Estimates only: a machine-learned model predicted what each named method would give, and no value below is a calculation or measurement. Some random noise has been added.

For reference, the estimated HSE06 pair stabilization energy (energy saved by combining two neutral defects into a neutral complex) for an interstitial Pd atom in the first coordination shell of substitutional Zr on the Mg site in rock-salt MgO is 2.01 eV.
The neutral complex binding energy obtained with estimated HSE06 for a pair of adjacent defects in rock-salt MgO comprising the Mn interstitial and an interstitial N atom is 6.29 eV.
Using estimated HSE06, we find that the neutral-pair binding energy (positive when the pair is more stable than its separate neutral parts) for a single Au atom replacing Cd as a nearest neighbour of one F atom in place of a host Te atom in zinc-blende CdTe is 1.32 eV.
The estimated HSE06 value of the pair stabilization energy (energy saved by combining two neutral defects into a neutral complex) for W on the Ge sublattice in the first coordination shell of one Ni atom in an interstitial position in SiGe, ordered as zinc blende (the real alloy is random) is 2.2 eV.
When the nearest-neighbour pair of substitutional Cu and Li on a host lattice site in germanium (remark: all defects neutral) is treated with estimated HSE06, the pairwise binding energy is about 1.3 eV.
Within the estimated r2SCAN approximation, the segregation energy (energy change on moving the dopant from inside the semiconductor to its most stable interface site) for B at an interstitial site at the interface of Rh2Ge on Si(001) (remark: an idealized interface) takes the value -3.9 eV.
For the pair binding strength (energy by which the neutral pair lies below its separate neutral constituents) of cubic BN with the O interstitial sitting right next to interstitial B, estimated HSE06 yields 4.0 eV.
Result for the Cl_Si substitutional defect and Au on a host lattice site in adjacent positions in the silicon lattice, estimated HSE06 level, defect binding energy (pair and separate parts all uncharged, positive means bound): about 2.1 eV.
What does estimated HSE06 give for the defect-pair binding energy of the nearest-neighbour pair of a single Br atom replacing F and one O atom in an interstitial position in CaF2 (remark: all defects neutral)? 0.97 eV.
If you need the pairing energy (isolated neutral defects minus neutral pair, positive if bound) for the Sb_Si substitutional defect and one Br atom in place of a host Si atom side by side in SiGe (F-43m), estimated HSE06 gives 1.1 eV.
For the work of separation of the Pd(111)/Mo2C(101) (ζ-Fe2N structure) interface with 0.57 ML of N (remark: this method has passed no lab check, and failed one on pairs that react), estimated r2SCAN+rVV10 yields 2.06 J/m².
System: a defect pair in monolayer MoTe2 with an extra O atom on the monolayer next to the Ni_Te substitutional defect; functional: estimated HSE06; pair dissociation energy (energy needed to split the neutral pair into isolated neutral defects): about 2.28 eV.
In estimated HSE06, the stepwise interstitial binding energy associated with the Cr_i defect trapped by a monovacancy with one N substituted in its first shell in germanium (remark: all defects neutral) is 3.9 eV.
According to estimated r2SCAN, the work of separation for Cr(110) on NiGe(210) (MnP structure) with 8.0e14 atoms/cm² of H between them (remark: not checked against measurements) equals about 2.1 J/m2.
As for fluorite-type CaF2(111) coated with Al3Sc(111), with C at 3.4 atoms per nm² at the boundary (remark: not checked against measurements), the relaxed work of separation (impurity left on the energetically preferred surface) with estimated r2SCAN comes out at about 0.6 J/m².
The estimated r2SCAN+rVV10 work of separation for caesium chloride-type RuSi(110) covered first with B impurities at 1.1e15 cm⁻² and then with Pb(001) (remark: this method has passed no lab check, and failed one on pairs that react) is 1.2 J/m2.
For a system consisting of the nearest-neighbour configuration of N on the O sublattice and Sb substituting for Ti in anatase TiO2, the estimated HSE06 neutral-state binding energy is 2.3 eV.
Applied to one Ge atom in place of a host Si atom at the buried interface of LaSe-covered Si(111) (remark: an idealized interface), estimated r2SCAN gives the segregation energy per atom (most stable interface position minus a position inside the semiconductor) as about -0.7 eV.
